# Properties predicted by machine learning

Calculations on Mo<sub>2</sub>FeKO<sub>8</sub> (P-3m1, no. 164) (temperature: 300 K) with ML-r²SCAN+U yield a k<sub>L</sub> (no isotope scattering) of 1.46 W/m-K. With ML-r²SCAN, we obtain for Rh<sub>5</sub>KS<sub>8</sub> (P-1, no. 2) (temperature: 300) an average LTC at room temperature excluding isotope scattering, from r2SCAN Boltzmann transport calculations of 2.69 W/m-K. With ML-r²SCAN+rVV10, we obtain for SnCa<sub>4</sub>Te<sub>5</sub> (Fd-3m, no. 227) an average LTC at room temperature excluding isotope scattering, from r2SCAN Boltzmann transport calculations of 2.42 W/m-K. Calculations on AgZn2FeSe4 (I-42m) with ML-r²SCAN+rVV10 yield an average LTC at room temperature excluding isotope scattering, from r2SCAN Boltzmann transport calculations of 2.94 W/m-K. Calculations on Fe<sub>4</sub>Rb<sub>3</sub>CsS<sub>4</sub>O<sub>4</sub> (P2<sub>1</sub>2<sub>1</sub>2<sub>1</sub>, no. 19) (temperature: 300) with ML-r²SCAN+rVV10 yield an average LTC at room temperature excluding isotope scattering, from r2SCAN Boltzmann transport calculations of 0.68 W/m-K. With ML-r²SCAN, we obtain for CdKSb (P3<sub>1</sub>, no. 144) an average LTC at room temperature excluding isotope scattering, from r2SCAN Boltzmann transport calculations of 1.04 W/m-K. Calculations on Sr3Bi5Pb2F25 (P21/c) with ML-r²SCAN yield an average LTC at room temperature excluding isotope scattering, from r2SCAN Boltzmann transport calculations of 0.92 W/m-K. Calculations on Bi<sub>4</sub>Ag<sub>3</sub>Mg<sub>4</sub>NaF<sub>24</sub> (P-1, no. 2) (temperature: 300 K) with ML-r²SCAN+U yield a k<sub>L</sub> (no isotope scattering) of 1.02 W/m-K. Calculations on InRbCsSb<sub>2</sub> (Pnma, no. 62) (temperature: 300) with ML-r²SCAN+rVV10 yield an average LTC at room temperature excluding isotope scattering, from r2SCAN Boltzmann transport calculations of 0.284 W/m-K. Calculations on Hg<sub>2</sub>CdMgTe<sub>4</sub> (I-4, no. 82) (temperature: 300) with ML-r²SCAN+rVV10 yield an average LTC at room temperature excluding isotope scattering, from r2SCAN Boltzmann transport calculations of 0.66 W/m-K. With ML-r²SCAN+rVV10, we obtain for Sr<sub>3</sub>GeS<sub>5</sub> (C2/m, no. 12) (temperature: 300 K) a k<sub>L</sub> (no isotope scattering) of 0.81 W/m-K. Calculations on Zn<sub>4</sub>O<sub>3</sub>Se (I-42m, no. 121) (temperature: 300 K) with ML-r²SCAN yield a k<sub>L</sub> (no isotope scattering) of 17.6 W/m-K. Calculations on MgB<sub>2</sub>C<sub>2</sub> (Pnnm, no. 58) with ML-r²SCAN yield an average LTC at room temperature excluding isotope scattering, from r2SCAN Boltzmann transport calculations of 52 W/m-K. Calculations on TlBiTe<sub>3</sub> (P2/m, no. 10) with ML-r²SCAN+rVV10 yield an average LTC at room temperature excluding isotope scattering, from r2SCAN Boltzmann transport calculations of 0.54 W/m-K. With ML-r²SCAN, we obtain for Zn2MgTe3 (Cmc21) (temperature: 300) an average LTC at room temperature excluding isotope scattering, from r2SCAN Boltzmann transport calculations of 11.3 W/m-K. Calculations on CaMg2AsN (Pm) (at 300 K) with ML-r²SCAN yield a k<sub>L</sub> (no isotope scattering) of 6.6 W/m-K. Calculations on Al3BC3 (P63/mmc) with ML-r²SCAN+rVV10 yield an average LTC at room temperature excluding isotope scattering, from r2SCAN Boltzmann transport calculations of 39 W/m-K. Calculations on Ga8GeO14 (Pmc21) with ML-r²SCAN yield an average LTC at room temperature excluding isotope scattering, from r2SCAN Boltzmann transport calculations of 7.2 W/m-K. With ML-r²SCAN, we obtain for Zn<sub>4</sub>SeS<sub>4</sub>O<sub>19</sub> (P-4m2, no. 115) an average LTC at room temperature excluding isotope scattering, from r2SCAN Boltzmann transport calculations of 1.26 W/m-K. With ML-r²SCAN, we obtain for Sr<sub>2</sub>Na<sub>2</sub>O<sub>3</sub> (C2/m, no. 12) an average LTC at room temperature excluding isotope scattering, from r2SCAN Boltzmann transport calculations of 4.1 W/m-K. With ML-r²SCAN+rVV10, we obtain for Tl2SnTe3 (Pnma) (at 300 K) a k<sub>L</sub> (no isotope scattering) of 0.37 W/m-K. Calculations on Y<sub>27</sub>AsN<sub>26</sub> (Fm-3m, no. 225) (temperature: 300 K) with ML-r²SCAN yield a k<sub>L</sub> (no isotope scattering) of 7.6 W/m-K. Calculations on MnBr2 (C2/m) (at 300 K) with ML-r²SCAN+U+rVV10 yield a k<sub>L</sub> (no isotope scattering) of 2.37 W/m-K. Calculations on Cs<sub>3</sub>IO<sub>5</sub> (P4/nmm, no. 129) with ML-r²SCAN yield an average LTC at room temperature excluding isotope scattering, from r2SCAN Boltzmann transport calculations of 0.66 W/m-K.